# Approximate values from a learned model for materials that may not exist (not calculations)

When Ba2Ni3Fe8As2O22 (C2/m) is calculated with ML-HSE, the predicted band gap is 3.0 eV.

We ran ML-r²SCAN on a film of Ni3Sb on gallium nitride (000-1) and found that its interface energy is 1.5 J/m².

When the Zr14BAl(001) surface (P4/mmm, no. 123) is calculated with ML-RPBE, the adsorption energy of O by RPBE is -3.1 eV.

We ran ML-r²SCAN on the LaBi3O6(12-31) surface (P6/m, no. 175) and found that its adsorption energy of O by r2SCAN is 2.5 eV.

When Rb2GaAlSe4 (P1, no. 1) is calculated with ML-HSE, the electronic permittivity is 4.1.

We ran ML-r2SCAN+rVV10 with HSE06 band edges on a lead titanate (100) [Pm-3m]/MgBe2N2(0001) [P-3m1] heterostructure and found that its valence offset (film less substrate) is -1.2 eV.

When a S vacancy in NaYCd2S4 (P-3m1, no. 164) is calculated with ML-DD-RSH-CAM (remark: further charges may be stable), the transition level above valence band (0/-1) is 3.5 eV.

We ran ML-r2SCAN+rVV10 on RbCeSe4 (P4/nbm, no. 125) and found that its bulk modulus is 34 GPa.